Output of a DFT surrogate for materials that may not exist.

When a (1 0 0)-oriented surface of Mg4Al (#12) is calculated with ML-r2SCAN+rVV10, the surface energy is 0.81 J/m².